melt-quenched amorphous Al₂O₃-ZrO₂-TiO₂ (28.1 mol% ZrO₂ and 6.6 mol% TiO₂, balance Al₂O₃) by ML-r2SCAN with HSE06's shift (remark: a learned potential made the glass; this method failed a lab check) => estimated Tauc gap 4.62 eV
melt-quenched amorphous Te₀.₅₄Ti₀.₄₆O₂ by ML-r2SCAN+rVV10 (remark: a learned potential made the glass) => elastic modulus 63 GPa